Q: What does an ML model of a dielectric-dependent hybrid with spin–orbit coupling give for SrSnO3/LaAl0.25Sc0.75O3 on Ba0.5Pb0.5TiO3(001) (remark: this method failed a lab check)?
A: The electron barrier from the first layer into the second layer is 2.52 eV.

Q: What does ML-r2SCAN give for the (10-12) surface plane of SnS (stannous sulfide) (P6_3mc)?
A: The surface energy γ is 0.15 J m-2.

Task: estimate the ML-r2SCAN result for the (10-12) surface plane of Ti5Nb2 (P6/mmm).
Answer: surface energy γ 2.08 J m-2

Q: What does ML-r²SCAN+rVV10 give for Ca2La3In2Sb6 (C2/m)?
A: The bulk modulus is 47.9 GPa.

Q: What does ML-r²SCAN with HSE06's shift give for amorphous In56Ge18W14Sn12 oxide (remark: a learned potential made the glass; this method failed a lab check)?
A: The predicted Tauc gap is 3.25 eV.

Task: estimate the ML-r²SCAN with HSE06 band edges result for HfN in contact with Si(111), with interfacial S (remark: this method failed a lab check).
Answer: electron Schottky barrier 0.46 eV

Task: estimate the ML-r²SCAN+rVV10 result for amorphous S78As22 (remark: a learned potential made the glass).
Answer: Young's modulus (Y) 11.3 GPa

Q: What does ML-r²SCAN+rVV10 give for amorphous SnO2–MgO–Ga2O3 (56.7 mol% SnO2, 32.2 mol% MgO, 11.1 mol% Ga2O3) (remark: a learned potential made the glass)?
A: The mass density ρ_m is 5.63 g/cc.

Q: What does ML-HSE06 with spin–orbit coupling give for Al0.125Ga0.875As0.875P0.125/In0.375Ga0.625As on GaAs(001) (remark: this method failed a lab check)?
A: The electron barrier from the first layer into the second layer is -0.48 eV.

Q: What does ML-r2SCAN give for amorphous Si54N40P6 oxynitride with 59% N (remark: a learned potential made the glass)?
A: The zero-frequency dielectric constant is 8.9.

Task: estimate the ML-r2SCAN result for TiGa3Si2 (Pmma).
Answer: plasma energy ħω_p 4.26 eV

Q: What does ML-r2SCAN give for the (001) surface of GdLiSb2 (P4/nmm)?
A: The surface energy γ is 0.75 J m-2.

Task: estimate the ML-r²SCAN with HSE06's shift result for amorphous SiO2-TiO2 (molar ratio 51:49) (remark: a learned potential made the glass; this method failed a lab check).
Answer: predicted Tauc gap 4.53 eV

Task: estimate the ML-r²SCAN, without spin-orbit coupling, over all directions result for Au2SiO3 (P2_12_12_1).
Answer: electron effective mass 1.19 m₀

Task: estimate the ML-r2SCAN result for Pt6ZnAl (P4/mmm).
Answer: bulk modulus 243 GPa

Q: What does ML-r2SCAN give for LiSiAsSe (P-1) (at T = 300 K)?
A: The κ_lat without phonon-isotope scattering is 5.9 W/m·K.

Task: estimate the ML-r2SCAN result for a neutral vacancy on the Cu sublattice (V_Cu) in ScCu3Y2Rh2O12 (Pn-3) (copper-rich environment).
Answer: formation enthalpy 3.45 eV

Task: estimate the ML-r2SCAN result for BaCa2O3 (Pmma) (remark: without LO-TO splitting).
Answer: highest Γ-point phonon frequency 485 1/cm

Q: What does ML-r2SCAN give for amorphous Fe79B15Ni6 (remark: a learned potential made the glass)?
A: The formation energy per atom is 0.05 eV per atom.

Q: What does ML-HSE06 give for Co3RhSn3Ge3O6 (R-3)?
A: The predicted energy band gap is 0.88 eV.

Q: What does ML-r²SCAN+rVV10 with HSE06 band edges give for P4_2/mnm RuO2(100) on P2/c NiWO4(120) (remark: this method failed a lab check)?
A: The electron Schottky barrier is 1.92 eV.

Q: What does ML-HSE06 give for CsKPdSeS (R-3m)?
A: The predicted energy band gap is 1.87 eV.

Q: What does ML-r²SCAN+rVV10 give for RuAl(110) on a HfSiO4(101) substrate (remark: this method failed a lab check)?
A: The work of interfacial separation per unit area is 1.43 J m-2.

Q: What does ML-r2SCAN give for a-SiO2/a-HfO2 (oxide layer: 75% Y + 25% Ag) (remark: a learned potential made the glass; this method failed a lab check; the HfO2 is largely crystalline)?
A: The threshold-voltage change (ΔV_TH) is -0.705 V.